Estimates for ideal, clean interfaces

| Compound | Functional | Interface separation energy [J m-2] |
|---|---|---|
| P6₃/mmc erbium(10-10)/Fm-3m gold(100) | surrogate r2SCAN+rVV10 | 3.6 |
| Fm-3m scandium arsenide (100)/C2/m Nb₂Se(001) | surrogate r2SCAN+rVV10 | 0.9 |
| Fm-3m Pt(100) on Fm-3m Co2MnSn(100) | surrogate r2SCAN+rVV10 | 5.1 |
| Im-3m tantalum(111)/Pm-3m MgAg(110) | surrogate r2SCAN+rVV10 | 2.8 |